Surrogate-model predictions

With ML-HSE06, we obtain for one Cr atom in an interstitial position and O on the C sublattice side by side in 4H-SiC (P63mc) a binding energy (positive if they attract) (O_C(+1) + Cr_i(+1) → O_C–Cr_i(+2)) of 0.82 eV. With ML-predicted HSE06, we obtain for a nitrogen atom occupying an oxygen site paired with zinc in place of one hafnium atom in Hf0.5Zr0.5O2 in hafnia's polar orthorhombic form, with Hf and Zr in alternate (001) planes (remark: shallow levels aren't counted) a ε(+5/+3) referenced to the valence band edge of 0.91 eV. Calculations on K occupying one Al site with Cl at an interstitial site as its nearest neighbour in wurtzite AlN with ML-predicted HSE06 yield a binding energy (positive if they attract) (K_Al(-1) + Cl_i(+1) → K_Al–Cl_i(0)) of 1.57 eV. Calculations on the first-neighbour pair formed by one H atom in an interstitial position and Ta occupying one Ga site in wurtzite GaN with estimated HSE06 (remark: shallow levels aren't counted) yield a +3/+1 ionization level above the VBM of 1.63 eV. With surrogate HSE06, we obtain for Be on the Si site next to substitutional Cl on the Si sublattice in Si-I a neutral-state association energy of 4 eV. Calculations on Ba on Zr's site next to interstitial H in m-ZrO2 with ML-HSE06 yield a neutral-state association energy of 3.84 eV. Calculations on Sr on Ga's site next to Zn on Ga's site in zinc-blende GaAs with ML-estimated HSE06 yield a binding energy evaluated at the conduction band's bottom of -0.23 eV. With ML-predicted r2SCAN, we obtain for Ru in interstitial configuration, q = 0 in rhombohedral YOF a long-range migration barrier of 1.94 eV. Calculations on the Te interstitial carrying total charge 0 in WSe2 (bulk 2H) with estimated r2SCAN yield an energy barrier for diffusion (excluding formation) of 1.18 eV. Calculations on a complex of boron substituting for gallium and a tantalum atom occupying a gallium site in zinc-blende GaP with surrogate HSE06 yield a binding energy (positive if they attract) (B_Ga(0) + Ta_Ga(+1) → B_Ga–Ta_Ga(+1)) of 0.08 eV. With estimated HSE06, we obtain for the nearest-neighbour configuration of the B-on-Hf substitution and F occupying one O site in polar orthorhombic HfO2 a pair binding energy (B_Hf(-3) + F_O(+1) → B_Hf–F_O(-2)) of 1.33 eV. Calculations on La_int, q = +3 in BN (F-43m) (zinc-blende) with estimated r2SCAN yield a long-range migration barrier of 3.48 eV. Calculations on Fe interstitial in charge state 0 in ZnO (P63mc) (wurtzite) with ML-HSE06 yield a long-range migration barrier of 0.69 eV. With surrogate HSE06, we obtain for a complex of aluminum on the silicon site and a Ba_Si substitution in HfSiO4 (I41/amd) a binding energy of the neutral pair of 1.16 eV. With estimated HSE06, we obtain for the Cu_Ti-P_O pair in anatase TiO2 (I41/amd) an equilibrium binding energy at the conduction band's bottom of 0.29 eV. Calculations on the -1 state of diffusing Cl interstitials in MgO (rock-salt) with ML-predicted r2SCAN yield a migration energy of 1.63 eV. With estimated HSE06, we obtain for interstitial O adjacent to one C atom in place of a host Y atom in bixbyite Y2O3 a defect-pair binding energy for C_Y(+2) + O_i(+1) → C_Y–O_i(+3) of 0.98 eV. With estimated HSE06, we obtain for Ca in interstitial configuration [+2] in InGaZnO4 (P2/m) (ordered crystalline) an energy barrier for diffusion (excluding formation) of 1.04 eV. Calculations on Na on the Mo site next to a Be atom at an interstitial site in 2H-MoS2 (P63/mmc) with surrogate HSE06 yield a binding energy of the -1 complex of 3.05 eV. Calculations on interstitial Pd in charge state +1 in SnO (P4/nmm) (tetragonal) with ML-r2SCAN yield a migration energy of 0.69 eV. Calculations on a nearest-neighbor pair of Mo on the Ga site and Cl substituting for As in In0.5Ga0.5As, with In and Ga in alternate (001) planes (the real alloy is mostly random) with estimated HSE06 yield a fixed-charge binding energy (q = +2) of 0.33 eV. Calculations on a nearest-neighbor pair of interstitial Li and interstitial F in hexagonal La2O3 (P-3m1) with ML-HSE06 (remark: shallow levels aren't counted) yield a (0/-2) level measured from the valence band maximum of 5.19 eV. Calculations on interstitially diffusing Si with charge +2 in Al2O3 (R-3c) (corundum) with ML-predicted HSE06 yield a long-range migration barrier of 2.58 eV. With ML-estimated HSE06, we obtain for substitutional Y on the Si sublattice next to an extra, interstitial Na atom in alpha-quartz SiO2 (P3221) (remark: shallow levels aren't counted) a ε(0/-2) referenced to the valence band edge of 7.38 eV.